Ga-Co-Ni-Pd compound GaCoNiPd6 in Cmcm, No. 63 by ML-r2SCAN => reflectance (633 nm) 67 %
Cr-Co-Ir compound CrCoIr6 in P-6m2, No. 187 by ML-r2SCAN => reflectance (633 nm) 65 %
BaPtGa4 in Pmma by ML-r2SCAN => reflectance (633 nm) 56 %
Cr-Co-Ir compound Cr4CoIr3 in I4/mmm, No. 139 by ML-r2SCAN => reflectance (633 nm) 59 %
La-Sc-Zn compound La3Sc2Zn3 in Immm, No. 71 by ML-r2SCAN => reflectance (633 nm) 58 %
Sr4Sb2As in I4/mmm, No. 139 by ML-r2SCAN+rVV10 => reflectance (633 nm) 20 %
PdPtZnAl in P4mm by ML-r2SCAN => reflectance (633 nm) 69 %
Mg-In-Pb compound MgInPb6 in Cmmm, No. 65 by ML-r2SCAN => reflectance (633 nm) 80 %
Mg-Fe-Ir compound MgFe4Ir3 in Immm, No. 71 by ML-r2SCAN => reflectance (633 nm) 59 %
Ca3NiSb3Si2 in P-62m by ML-r2SCAN => reflectance (633 nm) 50 %
yttrium palladium tin phosphide (YPd2SnP) in P4/nmm, No. 129 by ML-r2SCAN => reflectance (633 nm) 49 %
Nb-Sc compound NbSc in P4/nmm, No. 129 by ML-r2SCAN => reflectance (633 nm) 59 %
zirconium osmium telluride (Zr5OsTe3) in Pnma, No. 62 by ML-r2SCAN => reflectance (633 nm) 48 %
Mn2CoSi3 in Pnma by ML-r2SCAN => reflectance (633 nm) 48 %
Ca-In-Al compound Ca8In2Al in C2/m, No. 12 by ML-r2SCAN => reflectance (633 nm) 60 %
calcium vanadium silicide (Ca2V5Si4) in C2/m, No. 12 by ML-r2SCAN => reflectance (633 nm) 49 %
vanadium nickel gallium boride (VNi20Ga2B6) in Fm-3m, No. 225 by ML-r2SCAN => reflectance (633 nm) 61 %
Au7In2Fe2 in C2/m by ML-r2SCAN => reflectance (633 nm) 68 %
La-Cu-Ag-Au compound LaCu3Ag3Au21 in C2/m, No. 12 by ML-r2SCAN => reflectance (633 nm) 73 %
Ba-La-Au-Pt compound BaLaAu2Pt2 in P-3m1, No. 164 by ML-r2SCAN => reflectance (633 nm) 43 %
zirconium rhodium carbide (Zr3RhC4) in C2/m, No. 12 by ML-r2SCAN => reflectance (633 nm) 48 %
Sr-Hg-In compound Sr2HgIn3 in P3m1, No. 156 by ML-r2SCAN => reflectance (633 nm) 65 %
lanthanum yttrium zirconium oxide (La2Y7Zr2O5) in P2/m, No. 10 by ML-r2SCAN => reflectance (633 nm) 52 %
Y2AlSi4Pt4Rh in Fmm2 by ML-r2SCAN => reflectance (633 nm) 49 %